Calculated results with some random noise added

At the approximate HSE06 level, Nb substituting for Zr in monoclinic ZrO2 shows a depth of the +1/0 level below the CBM of 1.93 eV.

According to approximate HSE06, germanium substituting for silicon paired with magnesium substituting for silicon in alpha-quartz SiO2 (remark: the host may rearrange around Ge_Si–Mg_Si(+1)) has a ε(+1/0) measured down from the conduction band edge of 6.35 eV.

At the approximate HSE06 level, a nearest-neighbor pair of substitutional zirconium on the aluminum sublattice and a zirconium atom occupying an aluminum site in wurtzite AlN (P63mc) shows a ε(+2/+1) measured down from the conduction band edge of 1.55 eV.

At the approximate HSE06 level, a vacancy on the Al sublattice and Cl occupying one O site side by side in α-Al2O3 (remark: Cl_O–v_Al(+2) can rearrange into a lower defect; Cl_O–v_Al can rearrange into a lower defect) shows a +2/+1 level below the conduction band minimum of 7.64 eV.

At the approximate HSE06 level, the N_Si-Ni_i pair in Si-I (remark: the host may rearrange around N_Si–Ni_i(0)) shows a depth of the +1/0 level below the CBM of 0.59 eV.